Surrogate-model predictions

| crystal | space group | case | method | remark | result |
|---|---|---|---|---|---|
| cubic Y2O3 | Ia-3 | Fe on Y's site next to interstitial O | ML-HSE06 hybrid DFT | shallow levels aren't counted | transition level ε(0/1+) measured from the VBM 1.08 eV |
| tetragonal ZrO<sub>2</sub> | - | vacancy-mediated barium diffusion on the zirconium sublattice, q=-6 | ML-predicted r2SCAN meta-GGA | - | migration barrier 3.16 eV |
| gallium nitride GaN | - | F<sub>i</sub>-Na<sub>i</sub> associate | surrogate HSE06 hybrid DFT | - | binding energy of the complex (energy released on pairing) for (F<sub>i</sub>-Na<sub>i</sub>)<sup>0</sup> formed from F<sub>i</sub><sup>1-</sup> + Na<sub>i</sub><sup>1+</sup> 0.85 eV |
| HfZrO4 | Pc | C on O's site next to W on Zr's site, an ordered alloy | surrogate HSE06 hybrid DFT | - | binding energy of the complex (energy released on pairing) for (C<sub>O</sub>-W<sub>Zr</sub>)<sup>6+</sup> formed from C<sub>O</sub><sup>4+</sup> + W<sub>Zr</sub><sup>2+</sup> 0.09 eV |
| 4H-SiC | - | vacancy-mediated strontium diffusion on the carbon sublattice, q=+2 | ML-estimated HSE06 hybrid DFT | - | migration barrier 4.95 eV |
| HfO2 | Pca21 | N migration by the vacancy mechanism, polar orthorhombic, on O's site, paired with a vacancy of O, charge -1 | estimated HSE06 hybrid DFT | - | migration barrier 2.98 eV |
| α-SnO | P4/nmm, no. 129 | Ag<sub>Sn</sub>-Mn<sub>i</sub> associate | ML-predicted HSE06 hybrid DFT | shallow levels aren't counted | transition level ε(1+/2+) measured down from the CBM 0.21 eV |
| bixbyite In<sub>2</sub>O<sub>3</sub> | - | interstitial phosphorus (P<sub>i</sub>) diffusion, q=-1 | surrogate HSE06 hybrid DFT | - | migration barrier 1.71 eV |
| alpha-quartz SiO2 | P3221 | Nb on Si's site next to interstitial Li | surrogate HSE06 hybrid DFT | - | binding energy of the complex (energy released on pairing) for neutral defects 3.11 eV |
| 2H-MoS<sub>2</sub> | - | Ta<sub>Mo</sub>-Y<sub>Mo</sub> associate | ML-predicted HSE06 hybrid DFT | shallow levels aren't counted | transition level ε(3-/2-) measured from the VBM 1.05 eV |
| copper oxide Cu<sub>2</sub>O | Pn-3m, no. 224 | C<sub>O</sub>-Re<sub>Cu</sub> associate | ML-HSE06 hybrid DFT | shallow levels aren't counted | transition level ε(0/1+) measured down from the CBM 1.41 eV |
| hexagonal La<sub>2</sub>O<sub>3</sub> | - | Hf<sub>La</sub>-Nb<sub>La</sub> associate | ML-predicted HSE06 hybrid DFT | shallow levels aren't counted | transition level ε(1+/2+) measured down from the CBM 1.52 eV |
| anatase TiO<sub>2</sub> | I4<sub>1</sub>/amd, no. 141 | Al<sub>Ti</sub>-Sc<sub>Ti</sub> associate | estimated HSE06 hybrid DFT | - | binding energy of the complex (energy released on pairing) for (Al<sub>Ti</sub>-Sc<sub>Ti</sub>)<sup>1+</sup> formed from Al<sub>Ti</sub><sup>0</sup> + Sc<sub>Ti</sub><sup>1+</sup> 0.66 eV |
| GeO2 | P42/mnm | Fe migration by the interstitial mechanism, rutile, charge 0 | ML-predicted r2SCAN meta-GGA | - | migration barrier 0.39 eV |
| Si | - | Na<sub>i</sub>-Si<sub>i</sub> associate | surrogate HSE06 hybrid DFT | - | binding energy of the complex (energy released on pairing) for neutral defects 1.06 eV |
| gallium arsenide GaAs | - | Ag<sub>Ga</sub>-Sc<sub>Ga</sub> associate | estimated HSE06 hybrid DFT | - | binding energy of the complex (energy released on pairing) for neutral defects 0.05 eV |
| sapphire (Al<sub>2</sub>O<sub>3</sub>) | - | Ti<sub>Al</sub>-Cr<sub>i</sub> associate | surrogate HSE06 hybrid DFT | - | binding energy of the complex (energy released on pairing) for (Ti<sub>Al</sub>-Cr<sub>i</sub>)<sup>1+</sup> formed from Ti<sub>Al</sub><sup>0</sup> + Cr<sub>i</sub><sup>1+</sup> 0.69 eV |
| diamond (C) | - | Mg<sub>C</sub>-Ti<sub>C</sub> associate | ML-predicted HSE06 hybrid DFT | shallow levels aren't counted | transition level ε(1+/2+) measured down from the CBM 4.84 eV |
| zircon-type HfSiO<sub>4</sub> | - | vacancy-mediated nitrogen diffusion on the oxygen sublattice, q=0 | surrogate r2SCAN meta-GGA | - | migration barrier 3.29 eV |
| wurtzite ZnO | P63mc | Cd on Zn's site next to La on Zn's site | ML-estimated HSE06 hybrid DFT | - | binding energy of the complex (energy released on pairing) for (Cd<sub>Zn</sub>-La<sub>Zn</sub>)<sup>1+</sup> formed from Cd<sub>Zn</sub><sup>0</sup> + La<sub>Zn</sub><sup>1+</sup> 0.06 eV |
| beta-Ga2O3 | C2/m | Al on Ga's site next to N on O's site | surrogate HSE06 hybrid DFT | shallow levels aren't counted | transition level ε(0/1+) measured from the VBM 1.67 eV |
| GaSb | F-43m | N migration by the interstitial mechanism, zinc-blende, charge +1 | ML-predicted r2SCAN meta-GGA | - | migration barrier 0.73 eV |
| indium gallium zinc oxide InGaZnO<sub>4</sub> | P2/m, no. 10 | Ti<sub>Ga</sub>-O<sub>i</sub> associate, atomically ordered alloy | surrogate HSE06 hybrid DFT | - | binding energy of the complex (energy released on pairing) for E<sub>F</sub> at the VBM -0.42 eV |
| Ge | - | As<sub>Ge</sub>-Cu<sub>i</sub> associate | estimated HSE06 hybrid DFT | shallow levels aren't counted | transition level ε(0/2+) measured from the VBM 0.55 eV |
| ceria (CeO<sub>2</sub>) | - | Al<sub>Ce</sub>-Mo<sub>Ce</sub> associate | ML-predicted HSE06 hybrid DFT | - | binding energy of the complex (energy released on pairing) for (Al<sub>Ce</sub>-Mo<sub>Ce</sub>)<sup>1-</sup> formed from Al<sub>Ce</sub><sup>1-</sup> + Mo<sub>Ce</sub><sup>0</sup> 0.3 eV |
| CaF2 | Fm-3m | B on Ca's site next to interstitial F | ML-HSE06 hybrid DFT | - | binding energy of the complex (energy released on pairing) for (B<sub>Ca</sub>-F<sub>i</sub>)<sup>2+</sup> formed from B<sub>Ca</sub><sup>2+</sup> + F<sub>i</sub><sup>0</sup> 0.76 eV |
| h-BN | P63/mmc | Al on B's site next to O on N's site | estimated HSE06 hybrid DFT | - | binding energy of the complex (energy released on pairing) for (Al<sub>B</sub>-O<sub>N</sub>)<sup>1-</sup> formed from Al<sub>B</sub><sup>1-</sup> + O<sub>N</sub><sup>0</sup> 3.68 eV |
| cadmium telluride CdTe | - | interstitial vanadium diffusion, q=+1 | ML-estimated r2SCAN meta-GGA | - | migration barrier 0.74 eV |
| gallium phosphide GaP | - | Li<sub>Ga</sub>-Y<sub>Ga</sub> associate | ML-estimated HSE06 hybrid DFT | - | binding energy of the complex (energy released on pairing) for neutral defects 0.28 eV |
| 2H-WSe<sub>2</sub> | - | Ag<sub>W</sub>-Br<sub>Se</sub> associate | estimated HSE06 hybrid DFT | shallow levels aren't counted | transition level ε(2-/1-) measured down from the CBM 0.41 eV |
| AlAs | F-43m | Br migration by the interstitial mechanism, zinc-blende, charge -1 | ML-r2SCAN meta-GGA | - | migration barrier 1.1 eV |
| wurtzite AlN | P63mc | Al on N's site next to interstitial Fe | ML-predicted HSE06 hybrid DFT | - | binding energy of the complex (energy released on pairing) for (Al<sub>N</sub>-Fe<sub>i</sub>)<sup>4+</sup> formed from Al<sub>N</sub><sup>3+</sup> + Fe<sub>i</sub><sup>1+</sup> 0.12 eV |